double-layer Ni₂SbS₂ by ML-r2SCAN+rVV10 (remark: this method failed a lab check) => energy per unit area required to separate the layers 0.50 J m⁻²
KBaBiWO₆ [R3, rhombohedral] by ML-DD-r2SCANH with spin-orbit coupling => predicted energy gap 3.4 eV
In3Ga8Th3 [Immm] by ML-DFT-r2SCAN => ωp 3.8 eV
Lu₂SiO₅ (101̄) (C2/c) on a Si (110) (Fd3̄m) substrate, coincidence cell 2 by ML-r2SCAN+rVV10 (remark: this method failed a lab check) => work per unit area to separate the interface into two free surfaces 1.3 J m⁻²
a-Ge₃₂Nb₈Te₆₀ by ML-r2SCAN+rVV10 (remark: a learned potential made the glass) => dens. 5.4 g/cm³
Sc(0001) on AlF3(11−20) (rhombohedral trifluoride structure) by ML-r2SCAN+rVV10 with HSE06 band edges => n-type Schottky barrier height 2.8 eV
Zn₂InAsN₄ [Pc, monoclinic] by ML-HSE06 with spin-orbit coupling where it matters, over all directions => electron band mass 0.20 m0
LiIO3 [R3c] by ML-DFT-r2SCAN => αV/3 at 300 K 22 ppm/°C
Cu₂CdSiTe₄ [R3, rhombohedral], at T = 300 K by ML-DFT-r2SCAN => phonon thermal conductivity of the isotopically pure crystal 4 W m⁻¹ K⁻¹
Rb₆LiAl₃Ag₂I₁₂ [P2/m, monoclinic] by ML-r2SCAN+rVV10 => electron band mass 0.7 m0
Rb3Ce2NpS6 [C2/m] by ML-r2SCAN+rVV10 (remark: without LO-TO splitting) => top zone-centre optical mode 265 cm^-1
Sn (100) deposited on GaN (101̄0) by ML-r2SCAN+rVV10 (remark: this method failed a lab check) => reversible work per unit area to separate the interface into two free surfaces 1.2 J m⁻²
V₄Mo₅ [C2/m, monoclinic] by ML-DFT-r2SCAN => bulk elastic modulus 240 GPa
FeCu [Pmma], (001) surface by ML-DFT-r2SCAN => surface formation energy 1.8 J m⁻²
Ni₂B (110) (I4/mcm) on a Ba₃P₂O₈ (0001) (R3̄m) substrate by ML-r2SCAN+rVV10 (remark: this method failed a lab check) => work per unit area to separate the interface into two free surfaces 0.9 J m⁻²
GdAl4 [Imma] by ML-DFT-r2SCAN => rigidity modulus 56 GPa
LaPuO₂Br₂ [P4mm, tetragonal] by ML-r2SCAN+rVV10 => electron band mass 7 m0
Zn₀.₆₂₅Mg₀.₃₇₅S–Al₀.₃₁₂₅Ga₀.₆₈₇₅As₀.₆₂₅Sb₀.₃₇₅ heterointerface, strained to InP (001) by ML-HSE06+SOC (remark: this method failed a lab check) => valence band offset ΔEv (positive if lower in Al₀.₃₁₂₅Ga₀.₆₈₇₅As₀.₆₂₅Sb₀.₃₇₅) -1.8 eV
Ta₂FeNiIr₂ (1 2 1) [P4/m, tetragonal] by ML-DFT-r2SCAN => surface formation energy 2.5 J m⁻²
Pt2NiSn [P4/mmm] by ML-PBEsol+SOC => bulk resistivity at room temperature 33 micro-ohm cm
K4HfTi2Ga3Br19 [Fm-3m] by ML-r2SCAN+rVV10 => mh 1.3 m0
Ca₂Zr₉Mn₈Al₃Si₄ [Immm, orthorhombic] by ML-DFT-r2SCAN => predicted energy gap 0.0 eV
BaCu₃Si [P4/nmm, tetragonal] by ML-DFT-r2SCAN => bulk elastic modulus 63 GPa
a-Ge₄₄Se₂₉Te₂₇ by ML-r2SCAN with HSE06's shift (remark: a learned potential made the glass; this method failed a lab check) => predicted E_Tauc 0.6 eV
Tl3Ni on amorphous ZrO2 by ML-DFT-r2SCAN (remark: a learned potential made the glass; this method failed a lab check) => effective work function of the metal on the dielectric 3.9 eV
Ba₃Ir₂S₉ [R3̄c, rhombohedral] by ML-DFT-r2SCAN => electron band mass 2.7 m0
amorphous W73Si27 oxynitride with 42% N by ML-r2SCAN+rVV10 (remark: a learned potential made the glass) => dens. 6.8 g/cm³
BaAg₂ (011) (Imma) on a TiGe₂ (001) (Fddd) substrate by ML-r2SCAN+rVV10 (remark: this method failed a lab check) => work per unit area to separate the interface into two free surfaces 1.4 J m⁻²
a-SiCaOxNy (Si:Ca = 81:19, O:N = 60:40) by ML-r2SCAN+rVV10 (remark: a learned potential made the glass) => dens. 2.7 g/cm³
LiCrTi₂N₄ [Imma, orthorhombic], V_N× defect, N-rich by ML-DFT-r2SCAN => defect formation energy 1.5 eV
C₁₄H₁₉N₃ [P2₁, monoclinic] by ML-r2SCAN+rVV10 => electron band mass 5 m0
Zn₃CrN₄ [Pmn2₁, orthorhombic] by ML-DFT-r2SCAN (remark: without LO-TO splitting) => top zone-centre optical mode 845 cm^-1